Estimates from a network trained on simulations for known or invented materials (not calculations).

Q: What does an ML model of a dielectric-dependent hybrid + spin-orbit coupling give for the β-Al0.5Ga1.5O3/β-Al1.5In0.5O3 interface, (010) orientation, at the in-plane lattice constant of β-Al1.5Ga0.5O3 (remark: this method failed a lab check)?
A: The conduction band offset ΔE_c (positive if lower in the first layer) is 0.21 eV.

Q: What does an ML model of a dielectric-dependent hybrid + spin-orbit coupling give for the KTaO3/CaZrO3 interface, (001) orientation, at the in-plane lattice constant of NaTa0.75Nb0.25O3 (remark: this method failed a lab check)?
A: The conduction band offset ΔE_c (positive if lower in the first layer) is 2.29 eV.

Task: estimate the ML model of a dielectric-dependent hybrid + spin-orbit coupling result for Ba0.5Pb0.5Zr0.5Sn0.5O3/SrHfO3 on La0.5Bi0.5Al0.25Sc0.75O3(001) (remark: this method failed a lab check).
Answer: conduction band offset ΔE_c (positive if lower in the first layer) 1.39 eV

Task: estimate the ML model of a dielectric-dependent hybrid + spin-orbit coupling result for the LaGaO3/Na0.5Ag0.5SbO3 interface, (001) orientation, at the in-plane lattice constant of KNbO3 (remark: this method failed a lab check).
Answer: conduction band offset ΔE_c (positive if lower in the first layer) -3.52 eV